Machine-learning estimates for possibly hypothetical materials (not calculations):

ML-r²SCAN run on PtCoAgTa [Pmmm] finished: absorptive part of the interband relative permittivity at 1.25 eV = 33.7
ML-r²SCAN run on In2Pd5La [Immm] finished: absorptive part of the interband relative permittivity at 1.25 eV = 26.5